Estimates for ideal, clean interfaces

Q: What does surrogate r2SCAN+rVV10 give for P6/mmm LaGa2(0001) on Fm-3m Rh2P(111)?
A: The work of separation W_sep is 2.68 J m-2.

Task: estimate the surrogate r2SCAN+rVV10 result for R-3m PdCoO2(01-12) on Fm-3m Cu(110).
Answer: work of separation W_sep 2.1 J m-2

Task: estimate the surrogate r2SCAN+rVV10 result for CoGa(110) [Pm-3m] with a SrTl(100) [Pm-3m] overlayer.
Answer: work of separation W_sep 2.06 J m-2

Task: estimate the surrogate r2SCAN+rVV10 result for Pm-3m BaMoO3(100) on Fd-3m YPt2(100).
Answer: work of separation W_sep 2.68 J m-2

Q: What does surrogate r2SCAN+rVV10 give for the Mg(0001)–WO3(001) (monoclinic tungsten trioxide type) interface (remark: this method failed a lab check: a work of adhesion's change between two substrates)?
A: The work of separation W_sep is 1.91 J m-2.

Task: estimate the surrogate r2SCAN+rVV10 result for the W(110)–MoO2(100) (tugarinovite type) interface (remark: this method has passed no lab check, and failed one on pairs that react).
Answer: work of separation W_sep 2.8 J m-2

Q: What does surrogate r2SCAN+rVV10 give for Ni(100) [Fm-3m] with a MoTe2(001) [P2_1/m] overlayer?
A: The work of separation W_sep is 1.7 J m-2.

Q: What does surrogate r2SCAN+rVV10 give for Pbcn W2C(111) on Cmcm InI(010) (remark: this method failed a lab check: work of separation)?
A: The work of separation W_sep is 1.57 J m-2.